Properties predicted by machine learning (not simulated directly):

When Ba3SrCu8Te8 (Pm) (at 300 K) is calculated with ML-r2SCAN+rVV10, the τ$_{median}$ of heat-conducting phonons is 5.5 ps. We ran ML-r2SCAN+rVV10, against HSE06's band edges on a $\mathrm{Cu_{i}}$ center in ordered Hg$_{0.125}$Cd$_{0.875}$Te (F-43m, cubic) and found that its ionisation energy of the defect's deepest level with respect to the closer band edge is 0.174 eV. When the tantalum aluminum silicide Ta$_5$Al$_2$Si (I4/mcm, tetragonal) is calculated with ML-r2SCAN, the reflectivity (550 nm) is 50.6 %. We ran ML-r2SCAN+U on InSbMoO6 (P-31c) and found that its volume scaling exponent of the magnetic moment is 0.15. We ran ML-r2SCAN+rVV10 and r2SCAN on As$_2$Hg$_3$SbTe$_3$Y$_3$ (C2, monoclinic) and found that its maximum longitudinal piezoelectric voltage coefficient is 28 mV m/N. We ran ML-r2SCAN+rVV10 on YInSe3 (Ama2) and found that its density-of-states mass m$_d$* for holes is 1.26 mₑ. When Li3MoH3O6 (C2) is calculated with ML-r2SCAN, the c$_v$ at 298 K is 0.931 J/(g K). We ran ML-r2SCAN on S$_2$Sc$_2$Te (Fdd2, orthorhombic) and found that its F$_{vib}$(600 K) is -137 meV atom⁻¹.